Output of a DFT surrogate for materials that may not exist

1. LaSn3/Ge (001): ML-r²SCAN with HSE06 band edges (remark: this method failed a lab check) n-type Schottky barrier 0.33 eV
2. Ti2AlN on ZnO(0001): ML-r²SCAN with HSE06 band edges (remark: this method failed a lab check) n-type Schottky barrier -0.58 eV
3. HfSi2/Ge (110): ML-r²SCAN with HSE06 band edges (remark: this method failed a lab check) n-type Schottky barrier 0.52 eV
4. RuAl on Si(110): ML-r²SCAN with HSE06 band edges (remark: this method failed a lab check) n-type Schottky barrier 0.64 eV
5. ErH2 on GaN(000-1): ML-r²SCAN with HSE06 band edges (remark: this method failed a lab check; 4f levels left out) n-type Schottky barrier 0.31 eV
6. V3Ir/β-Ga2O3 (100): ML-r²SCAN with HSE06 band edges (remark: this method failed a lab check) n-type Schottky barrier 0.27 eV
7. NiB/β-Ga2O3 (100): ML-r²SCAN with HSE06 band edges (remark: this method failed a lab check) n-type Schottky barrier 0.36 eV
8. Pt5Ga3 on H-terminated diamond(001): ML-r²SCAN with HSE06 band edges (remark: this method failed a lab check) n-type Schottky barrier 4.91 eV
9. Ag3Sn/N-terminated diamond (001): ML-r²SCAN with HSE06 band edges (remark: this method failed a lab check) n-type Schottky barrier 3.32 eV
10. NiSi/α-Ga2O3 (0001): ML-r²SCAN with HSE06 band edges (remark: this method failed a lab check) n-type Schottky barrier 0.44 eV
11. ScB12/InP (001): ML-r²SCAN with HSE06 band edges (remark: this method failed a lab check) n-type Schottky barrier 0.13 eV
12. HfIr3/4H-SiC (0001): ML-r²SCAN with HSE06 band edges (remark: this method failed a lab check) n-type Schottky barrier 1.42 eV
13. Ni2B/Si (001), with interfacial Sb: ML-r²SCAN with HSE06 band edges (remark: this method failed a lab check) n-type Schottky barrier 0.41 eV
14. MgCu2 on diamond(111): ML-r²SCAN with HSE06 band edges (remark: this method failed a lab check) n-type Schottky barrier 4.27 eV
15. RhGa on AlGaAs2(001): ML-r²SCAN with HSE06 band edges (remark: this method failed a lab check) n-type Schottky barrier 0.96 eV
16. MoP on 4H-SiC(0001): ML-r²SCAN with HSE06 band edges (remark: this method failed a lab check) n-type Schottky barrier 0.89 eV
17. PtSi/H-terminated diamond (001): ML-r²SCAN with HSE06 band edges (remark: this method failed a lab check) n-type Schottky barrier 4.90 eV
18. ZrAs/BeTe (110): ML-r²SCAN with HSE06 band edges (remark: this method failed a lab check) n-type Schottky barrier 1.65 eV
19. WIr on GaAs(001): ML-r²SCAN with HSE06 band edges (remark: this method failed a lab check) n-type Schottky barrier 0.67 eV
20. NbCr2/Si (001), with interfacial Ag: ML-r²SCAN with HSE06 band edges (remark: this method failed a lab check) n-type Schottky barrier 0.47 eV
21. Ho on GaN(10-10): ML-r²SCAN with HSE06 band edges (remark: this method failed a lab check; 4f levels left out) n-type Schottky barrier 0.67 eV
22. Ti3AlC2/Si (110): ML-r²SCAN with HSE06 band edges (remark: this method failed a lab check) n-type Schottky barrier 0.35 eV
23. ScRh3/Si (001): ML-r²SCAN with HSE06 band edges (remark: this method failed a lab check) n-type Schottky barrier 0.50 eV
24. Au2Pb/AlSb (110): ML-r²SCAN with HSE06 band edges (remark: this method failed a lab check) n-type Schottky barrier 1.10 eV
25. ZrNi/SiGe (001): ML-r²SCAN with HSE06 band edges (remark: this method failed a lab check) n-type Schottky barrier 0.49 eV
26. ScP/CdS (000-1): ML-r²SCAN with HSE06 band edges (remark: this method failed a lab check) n-type Schottky barrier 0.40 eV
27. Zr5Si3/ZnO (0001): ML-r²SCAN with HSE06 band edges (remark: this method failed a lab check) n-type Schottky barrier -0.74 eV
28. VSn2 on GaAs(001): ML-r²SCAN with HSE06 band edges (remark: this method failed a lab check) n-type Schottky barrier 0.78 eV
29. Ti3Au on 4H-SiC(0001): ML-r²SCAN with HSE06 band edges (remark: this method failed a lab check) n-type Schottky barrier 1.01 eV
30. Mo3Ga/α-Ga2O3 (0001): ML-r²SCAN with HSE06 band edges (remark: this method failed a lab check) n-type Schottky barrier 0.92 eV
31. ScAl3/InP (001): ML-r²SCAN with HSE06 band edges (remark: this method failed a lab check) n-type Schottky barrier 0.17 eV
32. Zr2Pd/Si (001), with interfacial Ga: ML-r²SCAN with HSE06 band edges (remark: this method failed a lab check) n-type Schottky barrier 0.33 eV